Estimates, from a fitted model

ML-estimated ionization energy [electron-volts]:
Ca4 O8 Rh1 Ta1: 4.66
Au1 Ba1 F1 Se1: 4.86
Ba1 H2 Mo4 N4 O4: 4.63
Be1 P2 Sn1: 5.59
orthorhombic Cl2 Te1 (Pnma): 6.64
BaCoSeH: 3.91
SnH6NCl3O: 6.81
B3 La1 P6 Zn3: 5.23
P-421c CrSe3: 5.53
Cu1.79Li0.21SnS3: 5.45
Ce1 Mg1 P3 Sn1: 4.98
LiGaCl4: 9.09